- amorphous As-Ge (26 at.% Ge, balance As): ML-r2SCAN+D3 (remark: a learned potential made the glass) formation energy 0.0 eV/atom
- amorphous Al39Ga34La27 oxide: ML-r²SCAN (remark: a learned potential made the glass) formation energy -3.0 eV/atom
- amorphous Te-As-Se-Si (23 at.% As, 23 at.% Se and 12 at.% Si, balance Te): ML-r2SCAN+D3 (remark: a learned potential made the glass) formation energy 0.0 eV/atom
- amorphous S-As-Si (25 at.% As and 14 at.% Si, balance S): ML-r2SCAN+D3 (remark: a learned potential made the glass) formation energy -0.3 eV/atom
- amorphous Sb83Ti17 oxynitride with 23% N: ML-r²SCAN (remark: a learned potential made the glass) formation energy -1.5 eV/atom
- amorphous Si78La22 oxynitride with 18% N: ML-r²SCAN (remark: a learned potential made the glass) formation energy -2.7 eV/atom
- amorphous Se-As-S (37 at.% As and 5 at.% S, balance Se): ML-r2SCAN+D3 (remark: a learned potential made the glass) formation energy 0.0 eV/atom
- amorphous Ti62As33Y5 oxide: ML-r²SCAN (remark: a learned potential made the glass) formation energy -2.6 eV/atom